{"formula": "selenium (Se)", "sg": "P3_121", "case": "N_Se, in the growth regime where the defect forms most readily", "xc": "ML-r2SCAN+rVV10 with HSE06 band edges", "remark": "further charges may be stable", "formation energy at the VBM for charge state 0 [eV]": 3.55}
{"formula": "Ba2GaGeN", "sg": "P21/m", "case": "Y on Ba's site, in the growth that favours it most", "xc": "ML-r2SCAN+rVV10 with HSE06 band edges", "remark": "further charges may be stable", "formation energy at the VBM for charge state 0 [eV]": 0.92}
{"formula": "barium imide (BaNH)", "sg": "Pnma", "case": "V_H, in the growth regime where the defect forms most readily", "xc": "ML-r2SCAN with HSE06 band edges", "remark": "further charges may be stable", "formation energy at the VBM for charge state 0 [eV]": 1.12}
{"formula": "BaTiO3", "sg": "Pm-3m", "case": "Ti vacancy, in the growth that favours it most", "xc": "ML-r2SCAN with HSE06 band edges", "remark": "further charges may be stable", "formation energy at the VBM for charge state 0 [eV]": 5.04}
{"formula": "SbB3O6", "sg": "P2_1/c", "case": "F_O, in the growth regime where the defect forms most readily", "xc": "ML-r2SCAN with HSE06 band edges", "remark": "further charges may be stable", "formation energy at the VBM for charge state 0 [eV]": 1.91}
{"formula": "IrSbS", "sg": "Pbca", "case": "Cl_S, in the growth regime where the defect forms most readily", "xc": "ML-r2SCAN with HSE06 band edges", "remark": "further charges may be stable", "formation energy at the VBM for charge state 0 [eV]": 1.95}
{"formula": "orthorhombic ruthenium sesquisilicide", "case": "Al_Si, in the growth regime where the defect forms most readily", "xc": "ML-r2SCAN with HSE06 band edges", "remark": "further charges may be stable", "formation energy at the VBM for charge state 0 [eV]": 0.79}
{"formula": "LaAgSrS3", "sg": "P2_1/m", "case": "Ho_Sr, in the growth regime where the defect forms most readily", "xc": "ML-r2SCAN with HSE06 band edges", "remark": "further charges may be stable", "formation energy at the VBM for charge state 0 [eV]": 1.81}